Crystal & Symmetry & Case & Functional & Remark & Result \\
\hline
Sr$_2$ZnBiSb & P2$_1$/m & - & ML-r²SCAN+rVV10 & - & formation energy per atom -0.88 eV per atom \\
Mn$_3$V$_2$PdO$_9$ & Ibam & - & ML-r²SCAN+U & - & K$_0$ 117 GPa \\
VSi$_2$ & P6$_4$22 & one silicon and one vanadium atom with their lattice sites swapped, charge: 0 & ML-r2SCAN meta-GGA & - & energy required to interchange two atoms on nearby lattice sites 4.34 eV \\
monolayer PtTe2 on Nb(110) & - & - & ML-r²SCAN+rVV10 with HSE06 band edges & this method failed a lab check & n-type Schottky barrier height 1.03 eV \\
LaYO$_3$/YLu$_{0.25}$In$_{0.75}$O$_3$ heterojunction, coherently strained to (001)-oriented KTaO$_3$ & - & - & an ML model of a dielectric-dependent hybrid with spin–orbit coupling & this method failed a lab check & E$_c$(second layer) - E$_c$(first layer) -1.59 eV \\
orthorhombic PdSi(111)/cubic BaO(100) Schottky contact, coincidence cell 2 & - & - & ML-r²SCAN+rVV10 with HSE06 band edges & this method failed a lab check & n-type Schottky barrier height 0.79 eV \\
InSiTe$_3$ & C2/m & F dopant on a Te site & ML-r²SCAN+rVV10 with HSE06 band edges & further charges may be stable & (+1/0) thermodynamic transition level above the valence band edge 1.01 eV \\
Ba$_3$PdO (11$\bar{1}$) surface & C2/c & - & ML-r²SCAN+rVV10 & - & surface energy 0.42 J/m² \\
orthorhombic Ag$_3$Sn(001)/perovskite GdGaO$_3$(100) Schottky contact & - & - & ML-r²SCAN+rVV10 with HSE06 band edges & this method failed a lab check; 4f levels left out & n-type Schottky barrier height 2.08 eV \\
VCr3Fe2MoO12 & Pca21 & - & ML-HSE06 hybrid DFT & - & estimated E$_{gap}$ 1.67 eV \\
LaCu$_4$As$_3$ (110) surface & P4/mmm & - & ML-r2SCAN meta-GGA & - & WF 4.07 eV \\
In0.875Al0.125P/In0.5Ga0.5As0.875P0.125 on InP(110) & - & - & ML-HSE06 with spin–orbit coupling & this method failed a lab check & E$_c$(second layer) - E$_c$(first layer) -0.38 eV \\